A fitted model's guesses.

CaZrO₃ (calcium zirconium trioxide) (No. 99) was studied in ML-HSE, where its electronic permittivity equals 3.73.
S on Bi's site in BiNbO4 (Pnna) was studied in an ML model of the study of a defect (r2SCAN, against HSE06's band edges) (remark: further charges may be stable), where its defect's formation energy in mid-gap, under the growth that favours it equals 1.61 eV.
K3TlCr2O8 (P-3m1) was studied in ML-r²SCAN, where its hole mass equals 3.21 m_e.
the MgSe–Ge heterointerface, strained to Ge (110) was studied in ML-HSE06 + SOC (remark: this method failed a lab check), where its hole barrier from the first layer into the second equals -2.22 eV.